Estimates, from a fitted model

Columns: ML-estimated formation enthalpy [eV atom⁻¹]; ML-estimated coefficient of thermal conductivity [W/(m K)]; ML-estimated average atomic volume [Å³/atom]; ML-estimated linear expansion coefficient [ppm/K]
Nb4.21Ni8.79, -0.24 51 13.03 9.5
In2NaYCl6, -1.82 0.61 28.5 28.6
CsPb2Cl4.2Br0.8, -1.48 0.326 30.6 34.7
SrCe0.93Y0.07O2.975, -3.54 3.21 15.63 9.1
TiRh2I, -0.62 12.6 18.05 14.4
CoS0.8455Se0.0445, -0.50 7.1 14.40 11.4
CoB3, -0.19 21.5 7.31 8.4
BiSF, -1.30 1.26 20.1 18.8
Cu2N2, 0.50 14.0 11.39 14.6
orthorhombic Sb2O (Pnma, orthorhombic), -0.70 2.34 22.5 14.8
BiS0.3Se0.7I, -0.37 0.58 31.4 22.0
Y2Zn6Mo3As4O28, -2.04 2.25 13.44 5.9
Bi4Br2O7, -1.03 1.03 18.53 19.0
HfAl1.38Zn1.62, -0.45 43.7 16.56 12.5
Ni3N2, 0.03 28.5 9.22 12.2
KS4N, -0.22 1.46 23.8 32.3
FeH3, 0.08 17.3 5.73 16.1
Cr2SiN, -0.49 14.2 10.58 10.5
Fe5Ge, -0.07 19.8 11.98 11.8
Si4N13, -0.18 30.6 12.36 12.2
NiSiS3, -0.69 4.91 18.24 12.6
Na8Cr4Fe2GeS14, -1.07 1.48 19.35 17.0
ZrNi2Bi, -0.47 9.9 16.37 12.9
Cl6LaNaRb2, -2.44 0.79 31.8 30.8